README: all listed values are machine-learned estimates of what the stated method would give and should not be cited as calculations or measurements. Some random noise has been added.

For Al3Sc(111) on TiSi2(111) (C49 structure) with 0.19 ML of C between them (remark: not checked against measurements), the relaxed interfacial work of separation expected from ML-estimated r2SCAN is 2.3 J/m2.
For interstitial Fe trapped by a cluster of one Si substituted next to a vacancy in germanium, the interstitial trapping energy (energy before capture minus energy after, neutral charge states throughout) expected from ML-estimated HSE06 is 4.0 eV.
Result for an interstitial Mn atom with Sn occupying one N site as its nearest neighbour in orthorhombic Si2N2O, ML-estimated HSE06 level, binding energy (neutral pair relative to its separate neutral parts, positive if bound): 5.1 eV.
Note that the ML-estimated HSE06 binding energy (cost of moving the two defects far apart, all species neutral) for Al on the Ge sublattice directly beside a single Nb atom replacing Ge in germanium is 0.5 eV.
Here the complex binding energy (sum of the two neutral formation energies minus that of the neutral pair) for substitutional Ag on the Al site with the Hf-on-La substitution as its nearest neighbour in rhombohedral LaAlO3 is given by ML-estimated HSE06 as about 4.4 eV.
The relaxed work of separation (impurity left on the energetically preferred surface) that ML-estimated r2SCAN+rVV10 assigns to Bi(0001) on Pd2Si(0001) (Fe2P structure) with 1.2e15 F atoms per square centimetre between them (remark: this method has passed no lab check, and failed one on pairs that react) is 0.3 J/m2.
Note that the ML-estimated r2SCAN separation energy per unit area (after relaxation, impurity kept on the side that minimizes the energy) for an overlayer of Nb(110) on YF3(010) (β-YF3 structure) with 7.2e14 S atoms per square centimetre at the buried interface (remark: not checked against measurements) is 0.0 J/m².
The ML-estimated r2SCAN+rVV10 result for the relaxed work of separation of the In(101)/Al-ended V2AlC(0001) (211 MAX structure) boundary decorated with 4.6 Cl atoms per square nanometre (remark: this method has passed no lab check, and failed one on pairs that react) is 1.0 J/m².
ML-estimated HSE06 binding energy for a defect pair in SiGe with one H atom in an interstitial position next to the Fe_Si substitutional defect (remark: all defects neutral): 1.97 eV.
Turning to Se at a site normally held by Si at the Nb3Ge/Si(001) interface (remark: an idealized interface), the ML-estimated r2SCAN segregation energy (best interface site versus semiconductor bulk, negative values favour pile-up) amounts to -1.50 eV.
We report the ML-estimated HSE06 total cluster binding energy for a vacancy whose nearest neighbours include two N and one Si in germanium (remark: all defects neutral) as about 2.9 eV.
The ML-estimated HSE06 result for the binding energy (drop in energy from two distant neutral defects to one neutral pair) of the nearest-neighbour configuration of Zr occupying one Hf site and an extra Pd atom between lattice sites in polar orthorhombic HfO2 is about 1.41 eV.
ML-estimated HSE06 predicts the defect binding energy (pair and separate parts all uncharged, positive means bound) for the Ag interstitial in the first coordination shell of one W atom in an interstitial position in germanium to be about 0.47 eV.
Q: What is the ML-estimated r2SCAN solute segregation energy (energy with the dopant at its preferred interface site less that with it in the semiconductor) for the Pt7Cu/Si(110) interface with one Sb atom in place of a host Si atom (remark: an idealized interface)? A: -0.9 eV.
The ML-estimated r2SCAN prediction for the segregation energy (minimum dopant energy over interface sites minus its energy within the semiconductor) of N on a host lattice site at the plane of contact between Zr5Si3 and Ge(110) (remark: an idealized interface) is -3.0 eV.
